Properties predicted by machine learning (not calculations).

[ML-r2SCAN] KTa(PO4)2 (C2/m): G = 26.6 GPa
[ML-r2SCAN] ScInB (Pmma): G = 69 GPa
[ML-r2SCAN] La2O2S (P63/mmc, #194): G = 49 GPa
[ML-LDA] Ca4Os (I41/amd): G = 15.7 GPa